Formula	Symmetry	Functional	Electron effective mass [electron masses]
Al₂S₅SrZn	#12	ML-r²SCAN	0.52
AlF₆NOZn	#12	ML-r²SCAN	15.4
Br₈H₂InOs	#2	ML-r2SCAN+rVV10	9.0
Ba3Ge2O7	Cmcm	ML-HSE06 with spin-orbit coupling where it matters, over all directions	0.43
CdGe₃InSbSe₄	#2	ML-r2SCAN+rVV10	0.228
Ra₃S₆Sc₂	#139	ML-r2SCAN+rVV10	0.80
Au₂CaF₁₂	#5	ML-r2SCAN+rVV10	5.3
MgPS₂Te	#12	ML-r2SCAN+rVV10	0.54